# Learned estimates of DFT results for possibly hypothetical materials

With ML-r2SCAN with HSE06 band edges, we obtain for a Cu substitutional on Bi in BiB3O6 (space group P2_1/c) (in the growth environment that most promotes this defect) (remark: further charges may be stable) a defect formation energy E^f for a mid-gap Fermi level of 1.18 eV.
With ML-r2SCAN with HSE06 band edges, we obtain for a Li substitutional on B in MgB2O4 (space group I4_1/acd) (in the growth environment that most promotes this defect) (remark: further charges may be stable) a defect formation energy E^f for a mid-gap Fermi level of 1.02 eV.
With an ML model of the study of a defect (r2SCAN+rVV10, against HSE06's band edges, with one trapped carrier's self-interaction removed), we obtain for an Ir substitutional on Se in Cd3BeSe4 (space group P-43m) (remark: further charges may be stable) a defect formation energy at mid-gap under the most favorable growth conditions of 2.99 eV.
With ML-r2SCAN+rVV10 with HSE06 band edges, we obtain for C on O's site in CsAgO (space group I4/mmm) (in the growth that favours it most) (remark: further charges may be stable) a defect formation energy E^f for a mid-gap Fermi level of 7.64 eV.
With an ML model of the study of a defect (r2SCAN, against HSE06's band edges, with one trapped carrier's self-interaction removed), we obtain for a F substitutional on S in Zn8Se7S (space group F-43m) (remark: further charges may be stable) a defect formation energy at mid-gap under the most favorable growth conditions of 0.94 eV.
With ML-r2SCAN+rVV10 with HSE06 band edges, we obtain for Mg on Sn's site in ZrSnS3 (space group Pnma) (in the growth that favours it most) (remark: further charges may be stable) a defect formation energy E^f for a mid-gap Fermi level of 0.77 eV.
Calculations on a vanadium substitutional on Zr in SrZr4(AsO4)6 (space group R-3) (in the growth environment that most promotes this defect) with ML-r2SCAN with HSE06 band edges (remark: further charges may be stable) yield a defect formation energy E^f for a mid-gap Fermi level of 0.89 eV.
With ML-r2SCAN with HSE06 band edges, we obtain for a N substitutional on O in orthorhombic Sc2Mo3O12 (in the growth environment that most promotes this defect) (remark: further charges may be stable) a defect formation energy E^f for a mid-gap Fermi level of 3.39 eV.